## YPd5Sb in P4/mmm
ML-r²SCAN results
elastic constant (C13): 113 GPa

## Ba2ZnP2 in Cmc21
ML-r²SCAN+rVV10 results
elastic constant (C13): 28 GPa

## tetragonal Au4InMgY2 in P4/mmm
ML-r²SCAN results
elastic constant (C13): 87 GPa

## rhombohedral Al4NiPt2 in R-3m
ML-r²SCAN results
elastic constant (C13): 114 GPa

## BiNb15N20 in Cm
ML-r²SCAN results
elastic constant (C13): 156 GPa

## tetragonal Ca2Ge8Mn2Th in I4/mmm
ML-r²SCAN results
elastic constant (C13): 41 GPa

## tetragonal CuHf4Ir in P4/mmm
ML-r²SCAN results
elastic constant (C13): 117 GPa

## triclinic IrS6Sn2 in P-1
ML-r²SCAN+rVV10 results
elastic constant (C13): 18 GPa

## Bi6PdSn2 in P-62m
ML-r²SCAN results
elastic constant (C13): 43 GPa

## trigonal Cl6MgPb2 in P-3
ML-r²SCAN+rVV10 results
elastic constant (C13): 18 GPa

## Ag2AuSnSe4 in I-42m
ML-r²SCAN results
elastic constant (C13): 53 GPa

## HfRh2Ni in P4/mmm
ML-r²SCAN results
elastic constant (C13): 177 GPa

## orthorhombic IrNiRuV in Pmmm
ML-r²SCAN results
elastic constant (C13): 211 GPa

## orthorhombic Co2O7Sr3 in Cmc21
ML-r²SCAN+U results
elastic constant (C13): 89 GPa

## LaAg4Al2 in Cmmm
ML-r²SCAN results
elastic constant (C13): 68 GPa

## rhombohedral Au6Rh3Sb2Y4 in R-3m
ML-r²SCAN results
elastic constant (C13): 87 GPa